Output of a DFT surrogate for known or invented materials (not first-principles results):

ML-r2SCAN+rVV10 with HSE06 band edges gives Ir(111) on In2O3(11−20) (corundum structure) a Schottky barrier Φn of -0.07 eV.
ML-HSE06 predicts that triclinic CrSi₄O₁₁ (space group P1, no. 1) has a predicted bandgap energy of 3.92 eV.